README: all listed values are machine-learned estimates of what the stated method would give and should not be cited as calculations or measurements. Some random noise has been added.

Estimated r2SCAN+rVV10 | a film of Sn(100) on V-terminated V2AlC(0001) with 12.2 atoms of S per square nanometre at the interface (remark: this method has passed no lab check, and failed one on pairs that react) | interfacial work of separation | 0.58 J/m²
The estimated HSE06 result for the pair binding energy (energy released on pairing) for neutral pair from neutral constituents of a complex of substitutional cadmium on the aluminum site and substitutional antimony on the nitrogen site in wurtzite AlN (P6₃mc, no. 186) is about 1.3 eV.
In the estimated r²SCAN description of the H interstitial at the interface that Ge(111) forms with Nb5Si3 (remark: an idealized interface), the segregation energy is -1.8 eV.
This section concerns Cu_Si-Hfᵢ in Si, whose binding energy E_b for neutral pair from neutral constituents (> 0 is attractive) in estimated HSE06 is 2.5 eV.
According to estimated r²SCAN, the interface segregation energy (lowest-energy interface site minus semiconductor bulk site) for Zn occupying one Si site at the interface of Pt on Si(111) (remark: an idealized interface) equals about -1.7 eV.
Q: What is the estimated HSE06 binding energy Eb (isolated defects minus complex) for neutral pair from neutral constituents for a defect pair of Sb at a substitutional site and a Ta interstitial in Ge? A: 0.2 eV.
